## CrCo$_2$Ni$_9$ (111) in P4/mmm, #123
ML-r2SCAN results
surface energy σ: 2.4 J/m²

## KAl$_2$SbO$_6$ (012) in P1, #1
ML-r2SCAN results
surface energy σ: 1.2 J/m²

## Ba$_2$Sr$_3$Cu$_6$Pb$_9$ (0001) in P$\bar{3}$m1, #164
ML-r2SCAN results
surface energy σ: 0.5 J/m²

## Nb$_4$CoSi (110) in P4/mcc, #124
ML-r2SCAN results
surface energy σ: 2.7 J/m²

## LiBi$_4$Pt$_4$Pb$_9$ (110) in P$\bar{4}$2m, #111
ML-r2SCAN+rVV10 results
surface energy σ: 0.6 J/m²

## La$_3$Th$_3$Rh$_4$ (113) in Amm2, #38
ML-r2SCAN results
surface energy σ: 1.0 J/m²

## Hf2MnIr in Fm-3m, (110) surface
ML-r2SCAN results
surface energy σ: 2.5 J/m²

## CsCrO3Cl in P21/c, (100) surface
ML-r2SCAN+rVV10 results
surface energy σ: 0.2 J/m²

## Zr$_3$Zn$_3$Mo (311) in Fd$\bar{3}$m, #227
ML-r2SCAN results
surface energy σ: 1.9 J/m²

## PtSbCo$_4$Al$_2$ (103) in P4/mmm, #123
ML-PBEsol results
surface energy σ: 1.8 J/m²

## RhLaZn$_4$ (102) in P4/mmm, #123
ML-r2SCAN results
surface energy σ: 1.1 J/m²

## Rb2NaTeSe2Cl (100) in Amm2, no. 38
ML-r2SCAN+rVV10 results
surface energy σ: 0.3 J/m²